Crystal; Symmetry; System; Method; Energy to exchange two nearby atoms [eV]
silver dicyanamide; No. 11; paired Ag-on-C and C-on-Ag antisites, charge: 0; ML-r2SCAN; 3.20
Nb3ZrS2C2; No. 156; paired Nb-on-Zr and Zr-on-Nb antisites, charge: 0; ML-r2SCAN; -0.02
Hf3AlN (hafnium aluminum nitride); No. 63; paired Al-on-Hf and Hf-on-Al antisites, charge: 0; ML-r2SCAN; 3.37
BiSbS3; No. 62; paired Bi-on-Sb and Sb-on-Bi antisites, charge: 0; ML-r2SCAN+rVV10; 0.05
Ni12LaBaB6C8; No. 1; paired Ni-on-B and B-on-Ni antisites, charge: 0; ML-r2SCAN; 1.82
As2TeSe2; No. 160; paired Se-on-As and As-on-Se antisites, charge: 0; ML-r2SCAN+rVV10; 1.38
La2TiSi6; Pbam; Ti and La on each other's sites, charge: 0; ML-r2SCAN; 2.51
Bi4PSe5; C2/m; P and Se on each other's sites, charge: 0; ML-r2SCAN; 0.46
Ta2MnV2Fe3 intermetallic; No. 123; paired Mn-on-V and V-on-Mn antisites, charge: 0; ML-r2SCAN; -0.03
W4Cr intermetallic; No. 139; paired Cr-on-W and W-on-Cr antisites, charge: 0; ML-r2SCAN; -0.04
Sr9Al6Sn2Ge8 (strontium aluminum tin germanide); No. 121; paired Al-on-Ge and Ge-on-Al antisites, charge: 0; ML-r2SCAN; 0.51
MgHBO2; No. 5; paired Mg-on-H and H-on-Mg antisites, charge: 0; ML-r2SCAN; 3.18
ScTaBi4 intermetallic; No. 216; paired Sc-on-Ta and Ta-on-Sc antisites, charge: 0; ML-r2SCAN; 0.32
Mo3Ga intermetallic; No. 223; paired Ga-on-Mo and Mo-on-Ga antisites, charge: 0; ML-r2SCAN; 2.73
Ni2InRuO6 (nickel indium ruthenium oxide); No. 146; paired Ni-on-Ru and Ru-on-Ni antisites, charge: 0; ML-r2SCAN; 0.93
Hg2SeS3; No. 187; paired S-on-Se and Se-on-S antisites, charge: 0; ML-r2SCAN+rVV10; -0.05
Ta3CoB5 (tantalum cobalt boride); No. 190; paired Ta-on-Co and Co-on-Ta antisites, charge: 0; ML-r2SCAN; 1.96
SrRh2Sn2; Cmmm; Sn and Rh on each other's sites, charge: 0; ML-r2SCAN; 2.35
HfTaGe (hafnium tantalum germanide); No. 139; paired Ta-on-Hf and Hf-on-Ta antisites, charge: 0; ML-r2SCAN; 0.74
SrNiV2O7 (strontium nickel vanadium oxide); No. 14; paired Ni-on-Sr and Sr-on-Ni antisites, charge: 0; ML-r2SCAN+U; 2.49
CsRb3Y4Sn4; P63mc; Rb and Sn on each other's sites, charge: 0; ML-r2SCAN; 2.26
AlLa2BTe2O10; No. 6; paired Te-on-La and La-on-Te antisites, charge: 0; ML-r2SCAN; 1.86
Nb3Fe6Sn7Au14 intermetallic; No. 10; paired Au-on-Nb and Nb-on-Au antisites, charge: 0; ML-r2SCAN; 0.83
Sb2TeS2; No. 160; paired Sb-on-Te and Te-on-Sb antisites, charge: 0; ML-r2SCAN+rVV10; 1.06